Surrogate-model predictions

tetragonal zirconia, Fe diffusing interstitially, q=+1
functional: estimated DFT-HSE06
migration barrier: 2.01 eV

zinc-blende GaAs (F-43m), Ge on Ga's site next to Se on As's site
functional: ML-DFT-HSE06
pairing energy for Fermi energy at mid-gap (positive means attraction): -0.54 eV

ordered Hf0.5Zr0.5O2 (Pc, No. 7), B incorporated on the Hf sublattice complexed with Cu incorporated on the Hf sublattice, modeled as an ordered alloy
functional: estimated DFT-HSE06
pairing energy for Fermi energy at mid-gap (positive means attraction): 0.4 eV

baddeleyite-type hafnium oxide, Fe incorporated on the Hf sublattice complexed with an interstitial F atom
functional: ML-predicted DFT-HSE06
pairing energy for (Fe_Hf-F_i)⁺ from Fe_Hf⁺ + F_i⁰ (positive means attraction): 0.45 eV